Predictions of a model fitted to DFT for materials that may not exist (not simulated directly)

Q: What does ML-r²SCAN give for La4AuIn3 [P4/mmm]?
A: The volume-normalised absorption cross-section of a small spherical particle in water over 400–700 nm is 20.4 μm²/μm³.